Estimates for ideal, clean interfaces

* P63/mmc Ru(0001)/Pm-3m Ca3PN(110): surrogate r2SCAN+rVV10 (remark: this method failed a lab check: work of separation) interface separation energy 1.31 J/m^2
* Ba(110) on Ta-ended Ta2N(0001) (ε-Fe2N structure): surrogate r2SCAN+rVV10 (remark: this method has passed no lab check, and failed one on pairs that react) work of interfacial separation per unit area 2.08 J/m^2
* P63/mmc C(0001)/Fm-3m YH2(110): surrogate r2SCAN+rVV10 interface separation energy 1 J/m^2
* R-3m PtCoO2(0001)/Fddd RuGa2(010): surrogate r2SCAN+rVV10 (remark: this method failed a lab check: work of separation) interface separation energy 5.02 J/m^2
* I-4 Ni3P(110) on F-43m LiAlGe(110): surrogate r2SCAN+rVV10 (remark: this method failed a lab check: work of separation) interface separation energy 2 J/m^2
* C2/m TaAs2(20-1) on I4/mcm BaTe2(112): surrogate r2SCAN+rVV10 (remark: this method failed a lab check: work of separation) interface separation energy 1.01 J/m^2
* P63/mmc Nd(0001) on P-1 Fe3Al2Si3(001): surrogate r2SCAN+rVV10 (remark: this method failed a lab check: work of separation) interface separation energy 2.99 J/m^2
* Pm-3m Ca3SnO(100)/R-3c TeO3(10-11): surrogate r2SCAN+rVV10 interface separation energy 3.99 J/m^2